Rough figures, taken from calculations and perturbed at random.

With exchange and correlation described by approximate HSE, the metastable (2−/3−) triple acceptor level below the conduction band for a defect pair of a C-for-O substitution and a Ca-for-Zr substitution (CO–CaZr) in baddeleyite (zirconia) is about 0.9 eV.
Within approximate r²SCAN+rVV10 with HSE06 band edges, the VBM of BN relative to Mg₄Nb₂O₉ for Mg₄Nb₂O₉(0001) covered by hexagonal BN(0001) comes to about -1.15 eV.
System: InAs/Al0.125Ga0.875Sb on GaSb(110); functional: approximate HSE06 + spin-orbit coupling; CBM of Al₀.₁₂₅Ga₀.₈₇₅Sb relative to InAs: about 0.81 eV.
For a system consisting of a (10-13) grain boundary in Ru with C in hole 1 and S for its roomy atom, the approximate r²SCAN (VASP, on a learned potential's structure, coarse mesh) segregation energy normalized by the number of defects is about -1.36 eV.
The approximate r²SCAN functional places the three-dimensional diffusion barrier (upper limit) for S migration by the interstitial mechanism in YOF (R-3m, rhombohedral, charge +2) (remark: In r2SCAN a form with the displaced host atom further from the guest, or the host further rearranged, lies up to 0.6 eV below the lowest compact form; In r2SCAN the search met a form with two or more host atoms on other elements' sites, 2.3 eV under the path's top) at about 3.5 eV.
For ZnSe(110) covered by Bi₂TeO₅(100), approximate r²SCAN+rVV10 with HSE06 band edges gives the CBM of Bi₂TeO₅ relative to ZnSe as about -0.37 eV.
For V(Mo)-mediated Zn(Mo) diffusion in molybdenum (Im3̄m, cubic, bcc), the approximate r²SCAN formation energy of a vacancy is about 3.32 eV.
In the case of Mg on Al's site next to Si on Al's site in α-Al2O3 (R-3c), the (0/2−) transition level above the valence band from approximate r²SCAN is 6.5 eV.
Within approximate r²SCAN, the partition energy in In₀.₅Al₀.₅As relative to InP for substitutional Bi on the As or P site at the In₀.₅Al₀.₅As/InP(001) heterointerface (2D concentration of 1.43×10¹⁴ atoms per cm²) comes to 0.14 eV.
Q: What is the approximate r²SCAN three-dimensional diffusion barrier (upper limit) for V(Ni)-mediated Mg(Ni) diffusion in nickel monosilicide (Pnma, orthorhombic, orthorhombic) (remark: 2 of the search's elastic bands or relaxations gave no result, which could hide a lower path)? A: about 2.39 eV.
When the 2D heterostructure HfSSe/SnS₂ (remark: this method failed a lab check: barrier for holes) is treated with approximate r²SCAN+rVV10 with HSE06 band edges, the VBM of SnS₂ relative to HfSSe is -1.32 eV.
The approximate r²SCAN+rVV10 with HSE06 band edges number for the CBM of ZrSeS relative to Mo₀.₂₅W₀.₇₅Se₂ of the 2D heterostructure ZrSeS/W₀.₇₅Mo₀.₂₅Se₂ is about -1.72 eV.
Approximate r²SCAN with HSE06 band edges puts the n-type barrier height for β-Ga₂O₃(100) covered by MnNi₃ (remark: this method failed its lab check) at about -0.05 eV.
Within the approximate r²SCAN+rVV10 approximation, the ideal work of separation for the PbS(100)/Cu₂CdGeTe₄(001) interface takes the value about 0.55 J m⁻².
The predicted CBM of SrCN₂ relative to LaAlO₃ for rhombohedral LaAlO₃(101̄4) covered by SrCN₂(011̄2), using approximate r²SCAN+rVV10 with HSE06 band edges, is about -0.7 eV.
With exchange and correlation described by approximate r²SCAN, the E(solute at interface) − E(solute in bulk Si₀.₇₅Ge₀.₂₅) for Si₀.₇₅Ge₀.₂₅ on (110) Si with S substitution for either Ge or Si at the interface (2D concentration of 1.19×10¹⁴ atoms per cm²) (remark: the alloy is an ordered stand-in) is -0.02 eV.
The table lists the approximate r²SCAN with HSE06 band edges p-type barrier height for Si(111) covered by YIr (remark: this method failed its lab check) as 1.2 eV.
